ML-r2SCAN+rVV10 gives Y3RuSb6 (P1) an intensity reflection coefficient at 650 nm of 51.1 %.

ML-DFT (r2SCAN) gives monoclinic Sr2Cu2Sn (C2/c) an intensity reflection coefficient at 650 nm of 60.0 %.

ML-DFT (r2SCAN) predicts that monoclinic Ba4PtHg2 (C2/m) has an intensity reflection coefficient at 650 nm of 56.2 %.

ML-DFT (r2SCAN) gives monoclinic Mg4PdAg12 (Pm) an intensity reflection coefficient at 650 nm of 91.1 %.

ML-DFT (r2SCAN) predicts that orthorhombic PtPd6Al5 (Cmm2) has an intensity reflection coefficient at 650 nm of 66.4 %.

ML-DFT (r2SCAN) gives tetragonal ZnGa9Bi2 (P4/mmm) an intensity reflection coefficient at 650 nm of 83.5 %.

ML-DFT (r2SCAN) gives Mn9Al4In4Ga2Sn2 (P1) an intensity reflection coefficient at 650 nm of 58.9 %.

ML-DFT (r2SCAN) gives tetragonal Ca2MgCu4Zn3 (P-4m2) an intensity reflection coefficient at 650 nm of 84.7 %.

ML-DFT (r2SCAN) predicts that tetragonal Au2TiAl (P4/mmm) has an intensity reflection coefficient at 650 nm of 51.6 %.

ML-DFT (r2SCAN) gives Y2Ru2Sn (P4/mbm) an intensity reflection coefficient at 650 nm of 59.7 %.

ML-r2SCAN+U predicts that rhombohedral Na4LiCe3O8 (R-3m) has an intensity reflection coefficient at 650 nm of 10.2 %.

ML-DFT (r2SCAN) gives cubic NbVCoFe (F-43m) an intensity reflection coefficient at 650 nm of 54.2 %.

ML-DFT (r2SCAN) predicts that Mg2SnN (P63/mmc) has an intensity reflection coefficient at 650 nm of 67.6 %.

ML-DFT (r2SCAN) gives Sc6Cu5Lu (Fm-3m) an intensity reflection coefficient at 650 nm of 49.5 %.

ML-DFT (r2SCAN) gives CoMg2Ga8 (C2/m) an intensity reflection coefficient at 650 nm of 69.9 %.

ML-DFT (r2SCAN) gives orthorhombic Pt3Ga2Ge (Cmcm) an intensity reflection coefficient at 650 nm of 57.1 %.

ML-DFT (r2SCAN) predicts that orthorhombic Ca3Au9Ga2 (Immm) has an intensity reflection coefficient at 650 nm of 70.9 %.

ML-DFT (r2SCAN) predicts that tetragonal Ba2Ca5Al5Ni20 (P4/mmm) has an intensity reflection coefficient at 650 nm of 60.0 %.

ML-DFT (r2SCAN) gives tetragonal BaSr8Ca4 (I4/m) an intensity reflection coefficient at 650 nm of 74.9 %.

ML-DFT (r2SCAN) predicts that tetragonal IrSiAs (P4/nmm) has an intensity reflection coefficient at 650 nm of 40.0 %.

ML-DFT (r2SCAN) gives orthorhombic Ti5MgNi6 (Immm) an intensity reflection coefficient at 650 nm of 41.7 %.

ML-DFT (r2SCAN) predicts that rhombohedral Ca2Ta6Ga8Ru (R3m) has an intensity reflection coefficient at 650 nm of 54.1 %.

ML-DFT (r2SCAN) gives rhombohedral NiFeON (R3m) an intensity reflection coefficient at 650 nm of 45.8 %.

ML-DFT (r2SCAN) gives tetragonal LaPtPC (P4/nmm) an intensity reflection coefficient at 650 nm of 34.9 %.